A machine-learned model estimated all of the following values to approximate the stated functional; they are not calculations or measurements. Some random noise has been added.

Note on a pair made of Be substituting for Sn and P substituting for O in α-OSn (P4/nmm): binding energy of the complex (positive = bound) for neutral pair from neutral constituents with ML-HSE06 is 0.7 eV.
Q: What is the ML-HSE06 cumulative binding energy for a vacancy whose nearest neighbours include two P and two Mg in diamond-cubic germanium (Fd-3m) (remark: all defects neutral)? A: 5.3 eV.
When the C interstitial next to a Sb vacancy defect in zinc-blende GaSb is treated with ML-HSE06, the Eb (> 0 is attractive) for neutral pair from neutral constituents is 3.6 eV.
We report the ML-HSE06 binding energy (positive if they attract) (between neutral defects) for a copper–molybdenum defect pair (Cu$_\text{i}$–Mo$_\text{C}$) in cubic carbon (Fd$\bar{3}$m, cubic) as 4.6 eV.
For a system consisting of Rh(111) on PtCoO2(11-20) (delafossite structure) with nitrogen impurities at 4.3e14 cm⁻² where the two meet (remark: this method has passed no lab check, and failed one on pairs that react), the ML-r2SCAN+rVV10 relaxed separation work is 2.3 J/m².
Going by ML-HSE06, the binding energy (neutral pair from neutral constituents, > 0 is attractive) for boron on the gallium site complexed with tungsten on the gallium site in 3C-gallium monophosphide should be about 0.3 eV.
The ML-HSE06 binding energy (positive if they attract) (between neutral defects) for the (Co_Si–Sc_i) defect complex in zinc-blende Si0.5Ge0.5 (chemically ordered alloy) is 2.3 eV.
[ML-HSE06] The binding energy Eb (neutral defects, energy cost of separating the pair) for a nearest-neighbor Mg_Si–Ru_i pair in zinc-blende GeSi (ordered arrangement of the alloy atoms) is 2.0 eV.
Property: capture energy (drop in energy on adding one neutral interstitial to the neutral cluster); system: a single vanadium interstitial added to a complex of one vacancy and two Bi on adjoining lattice sites in α-germanium; ML-HSE06 value: 2.0 eV.
Note that the ML-HSE06 binding energy E_b (positive if bound) for neutral defects for the complex formed by Si at the Se position and N at an interstitial site in zinc-blende ZnSe is 3.5 eV.
